Surrogate-model predictions

film of Ag(001) on Sn-terminated orthorhombic perovskite-type SrSnO$_3$(010)
functional: estimated r2SCAN+rVV10
remark: this method failed a lab check: a work of adhesion's change between two substrates
interfacial cleavage energy: 1.24 J/m^2

film of AgMg(110) on olivine-type BeAl$_2$O$_4$(100)
functional: estimated r2SCAN+rVV10
remark: this method failed a lab check: a work of adhesion's change between two substrates
interfacial cleavage energy: 1.97 J/m^2

film of CuZn(110) on B-terminated aluminium diboride-type HfB$_2$(0001)
functional: estimated r2SCAN+rVV10
remark: this method has passed no lab check, and failed one on pairs that react
interfacial cleavage energy: 3.44 J/m^2

Cu$_3$Au(111) on SiC$_2$N$_4$(111)
functional: estimated r2SCAN+rVV10
remark: this method failed a lab check: work of separation
work of separation (WoS): 1.18 J/m^2